Estimates, from a fitted model

Columns: ML-estimated room-temperature thermal conductivity [W/m·K]; ML-estimated compression modulus [GPa]; ML-estimated highest phonon frequency [cm⁻¹]
Ca1.004Mg0.9525Ba0.0295Fe0.011Mn0.003C2O6, 5.1 100 1500
KSbTe₂ (Fm3̄m), 0.79 25 160
PtDy₃GaS₇, 1.27 80 400
La₁₁Er₅O₂₄, 3.53 130 580
SrTa2O3(PO4)2, 2.46 71 1200
LiTi2, 18.4 61 340
TaNiSn, 10.8 150 240
Bi₄TaBrO₈ (Pna2₁), 0.82 62 770
Yb₂BaO₄, 2.78 120 600
NaI₂Br₃, 0.53 11 200
Cu₃TaS₂.₉₃Se₁.₀₇, 2.88 45 410
Be3CdGeSb4, 5.4 62 460
TiSO₄, 2.59 34 1200
Ag₂MgGeSe₄, 0.51 49 310
Cd₀.₇Mn₀.₃Te, 1.74 38 180
CoPSe, 15.6 150 420
Dy₂Gd₂Ca₈B₆S₂₃, 1.20 53 790
VNa₃Se₄, 0.84 23 350
CdGe, 20.8 56 180
carbon diselenide, 4.44 5.8 1300
ZnCa₂P₂, 3.09 59 320
TlSbSe3, 0.56 25 230
Ga2Rh, 21.9 140 260
Zr₃Ca₄S₁₀, 1.74 67 380
PrNa9Bi3NbO13, 0.94 55 660
NaEr(WO4)2, 2.71 120 930
CdBeSi₂As₄, 10.2 79 500
AgTl₀.₉₉Cs₀.₀₁I₂ (I4/mcm), 0.230 18 130
CoAlSb, 44.8 120 300
Si3O, 13.4 78 670
NbLa₅SiO₁₂, 1.48 120 930
Ba3GaSe4Br, 0.71 34 260